Estimates from a network trained on simulations for known or invented materials

[ML-r2SCAN] CuSr3Sb2O9 (space group C2/m, No. 12): volume = 12.8 Å³ per atom